Estimated by a model fitted to DFT

The manganese–phosphorus complex (Mn_Al–P_Al) in wurtzite AlN (P63mc) was studied in ML-estimated HSE06 hybrid DFT (remark: shallow levels aren't counted), where its charge-state transition level (-/+) referenced to the VBM equals 4.34 eV.
Within ML-estimated HSE06 hybrid DFT, the selenium–yttrium complex (Se_O–Y_Hf) in monoclinic HfO2 (remark: shallow levels aren't counted) is found to have a charge-state transition level (3+/5+) referenced to the VBM of 0.98 eV.
The potassium–nitrogen complex (K_Si–N_i) in zircon-type ZrSiO4 was studied in estimated HSE06 hybrid DFT (remark: shallow levels aren't counted), where its charge-state transition level (0/+) referenced to the VBM equals 1.73 eV.
Within surrogate HSE06 hybrid DFT, the sulfur–chromium complex (S_O–Cr_i) in θ-Al2O3 (C2/m) (remark: shallow levels aren't counted) is found to have a charge-state transition level (+/2+) referenced to the VBM of 2.74 eV.
Within estimated HSE06 hybrid DFT, the sulfur–lithium complex (S_O–Li_i) in m-ZrO2 (remark: shallow levels aren't counted) is found to have a charge-state transition level (+/3+) referenced to the VBM of 1.81 eV.
Within ML-HSE06 hybrid DFT, the complex formed by a fluorine substitutional on carbon and a vanadium interstitial in 4H-SiC (remark: shallow levels aren't counted) is found to have a charge-state transition level (2+/3+) referenced to the VBM of 0.63 eV.
Within estimated HSE06 hybrid DFT, the silicon–tantalum complex (Si_N–Ta_Si) in beta-Si3N4 (P63/m) (remark: shallow levels aren't counted) is found to have a charge-state transition level (3+/4+) referenced to the VBM of 0.73 eV.
Te on Si's site next to interstitial Co in diamond cubic Si (Fd-3m) was studied in surrogate HSE06 hybrid DFT (remark: shallow levels aren't counted), where its charge-state transition level (0/+) referenced to the VBM equals 1.1 eV.
Ag on Si's site next to Ge on Si's site in α-quartz SiO2 (P3221) was studied in ML-estimated HSE06 hybrid DFT (remark: shallow levels aren't counted), where its charge-state transition level (3-/2-) referenced to the VBM equals 4.31 eV.
Li on Zr's site next to interstitial O in HfZrO4 (Pc) (an ordered alloy) was studied in ML-estimated HSE06 hybrid DFT (remark: shallow levels aren't counted), where its charge-state transition level (3-/-) referenced to the VBM equals 1.99 eV.
The phosphorus–zirconium complex (P_Si–Zr_Ge) in zinc-blende Si0.5Ge0.5 (compositionally ordered alloy) was studied in ML-estimated HSE06 hybrid DFT (remark: shallow levels aren't counted), where its charge-state transition level (0/+) referenced to the VBM equals 1.06 eV.
Within ML-HSE06 hybrid DFT, the lithium–molybdenum complex (Li_Ga–Mo_Ga) in wurtzite GaN (remark: shallow levels aren't counted) is found to have a charge-state transition level (0/+) referenced to the VBM of 1.47 eV.
Within estimated HSE06 hybrid DFT, the niobium–sodium complex (Nb_B–Na_i) in h-BN (P63/mmc) (remark: shallow levels aren't counted) is found to have a charge-state transition level (2+/3+) referenced to the VBM of 1.06 eV.
Within ML-estimated HSE06 hybrid DFT, the phosphorus–lithium complex (P_O–Li_i) in beta-Ga2O3 (C2/m) (remark: shallow levels aren't counted) is found to have a charge-state transition level (0/2+) referenced to the VBM of 2.28 eV.
Within surrogate HSE06 hybrid DFT, Se on As's site next to a vacancy of As in zinc-blende GaAs (F-43m) (remark: shallow levels aren't counted) is found to have a charge-state transition level (0/2+) referenced to the VBM of 0.48 eV.